{"formula": "cesium scandium molybdenum oxide (CsScMo2O8)", "sg": "No. 13", "case": "at 300 K", "xc": "ML-DFT (r2SCAN)", "median lifetime (heat carriers) [ps]": 1.72}
{"formula": "HfTeS4", "sg": "No. 10", "case": "at 300 K", "xc": "ML-r²SCAN+rVV10", "median lifetime (heat carriers) [ps]": 19.3}
{"formula": "calcium indium phosphide (Ca3In2P4)", "sg": "No. 15", "case": "at 300 K", "xc": "ML-r²SCAN+rVV10", "median lifetime (heat carriers) [ps]": 6.8}
{"formula": "Cu2NiGeS4", "sg": "No. 42", "case": "at 300 K", "xc": "ML-DFT (r2SCAN)", "median lifetime (heat carriers) [ps]": 43}
{"formula": "La3Sc3Tl2Ni2S14", "sg": "No. 160", "case": "at 300 K", "xc": "ML-DFT (r2SCAN)", "median lifetime (heat carriers) [ps]": 10.2}
{"formula": "boehmite (AlO(OH))", "sg": "No. 36", "case": "at 300 K", "xc": "ML-r²SCAN+U+rVV10", "median lifetime (heat carriers) [ps]": 6.3}
{"formula": "samarium nickel manganese oxide (Sm2NiMnO6)", "sg": "No. 146", "case": "at 300 K", "xc": "ML-r²SCAN+U", "median lifetime (heat carriers) [ps]": 12.4}
{"formula": "KGdGeO4", "sg": "No. 62", "case": "at 300 K", "xc": "ML-DFT (r2SCAN)", "median lifetime (heat carriers) [ps]": 10.1}